Estimates, from a fitted model

# ML-estimated transverse sound speed [km/s]
ZnSiTe₃ = 1.72
CeSbFe (No. 216) = 2.19
Be₂Nd₂GeO₇ = 3.58
In₄S₃ = 2.00
In₆CaBa₂SbAs₇ = 2.13
Cu₀.₃₈Ag₀.₆₂InTe₂ = 1.64
Co₄SnPAl₂ = 3.42
Ga₂Ag₂Te₃Se = 1.68
Mn₃Sr₄Te₁₀ = 1.74
EuFe₂As₀.₉₉P₁.₀₁ = 2.63
SrKAsO₄ = 2.73
BiKTe₂ = 1.64
Al₅Ho₃O₁₂ = 4.32